Machine-learning estimates, not calculations

monoclinic HfO4Zr (No. 7), complex of an interstitial Na atom and La at the Zr position (Na_i–La_Zr), ordered arrangement of the alloy atoms; surrogate HSE06 hybrid DFT; pairing energy (positive means attraction) for E_F = E_v + E_g/2 0.27 eV
baddeleyite-type HfO2, complex of interstitial Hf and La at the Hf position (Hf_i–La_Hf); surrogate HSE06 hybrid DFT; pairing energy (positive means attraction) for Fermi level at the host's own trapped hole's level 0.47 eV
diamond-cubic Ge (No. 227), complex of an interstitial Cl atom and a substitutional Bi impurity (Cl_i–Bi_Ge); ML-estimated HSE06 hybrid DFT; pairing energy (positive means attraction) for (Bi_Ge–Cl_i)^0 from Bi_Ge^+ + Cl_i^0 + e⁻ 0.41 eV
wurtzite GaN, complex of Hf at the Ga position and Fe at the Ga position (Hf_Ga–Fe_Ga); estimated HSE06 hybrid DFT; pairing energy (positive means attraction) for neutral pair from neutral constituents 1.14 eV
4H-CSi, complex of an interstitial N atom and Sc at the Si position (N_i–Sc_Si); ML-HSE06 hybrid DFT; pairing energy (positive means attraction) for (Sc_Si–N_i)^2+ from Sc_Si^0 + N_i^2+ 1.35 eV
cubic C (No. 227), complex of an interstitial N atom and a lattice vacancy (N_i–V_C); ML-predicted HSE06 hybrid DFT; pairing energy (positive means attraction) for E_F = E_v + E_g/2 6.15 eV
ZrSiO4 (I41/amd), F on O's site next to In on Si's site; ML-predicted HSE06 hybrid DFT; pairing energy (positive means attraction) for (F_O–In_Si)^2- from F_O^- + In_Si^- 0.53 eV
zincblende AsGa, complex of an interstitial Li atom and Sr at the Ga position (Li_i–Sr_Ga); ML-HSE06 hybrid DFT; pairing energy (positive means attraction) for (Sr_Ga–Li_i)^0 from Sr_Ga^- + Li_i^+ 0.49 eV
alpha-quartz SiO2 (P3221), Mg on Si's site next to interstitial Be; estimated HSE06 hybrid DFT; pairing energy (positive means attraction) for neutral pair from neutral constituents 8.78 eV
theta-Al2O3, complex of an interstitial Cl atom and Ga at the Al position (Cl_i–Ga_Al); ML-HSE06 hybrid DFT; pairing energy (positive means attraction) for (Ga_Al–Cl_i)^- from Ga_Al^0 + Cl_i^- 0.3 eV
fluorite CeO2, complex of an interstitial Li atom and C at the Ce position (Li_i–C_Ce); ML-predicted HSE06 hybrid DFT; pairing energy (positive means attraction) for (C_Ce–Li_i)^3- from C_Ce^4- + Li_i^+ 1.77 eV
wurtzite AlN (No. 186), complex of Ge at the Al position and Fe at the Al position (Ge_Al–Fe_Al); ML-predicted HSE06 hybrid DFT; pairing energy (positive means attraction) for (Fe_Al–Ge_Al)^0 from Fe_Al^- + Ge_Al^+ 0.62 eV
tetragonal rutile O2Sn, complex of an interstitial Ni atom and an interstitial Li atom (Ni_i–Li_i); ML-HSE06 hybrid DFT; pairing energy (positive means attraction) for neutral pair from neutral constituents 0.24 eV
bixbyite In2O3 (No. 206), complex of Br at the O position and Ba at the In position (Br_O–Ba_In); ML-predicted HSE06 hybrid DFT; pairing energy (positive means attraction) for Fermi level at the host's own trapped hole's level 0.86 eV
cubic O3Sc2 (No. 206), complex of Hf at the Sc position and F at the O position (Hf_Sc–F_O); ML-estimated HSE06 hybrid DFT; pairing energy (positive means attraction) for neutral pair from neutral constituents 0.62 eV
CaF2 (Fm-3m), interstitial Cl next to interstitial F; ML-predicted HSE06 hybrid DFT; pairing energy (positive means attraction) for (Cl_i–F_i)^+ from Cl_i^+ + F_i^0 0.93 eV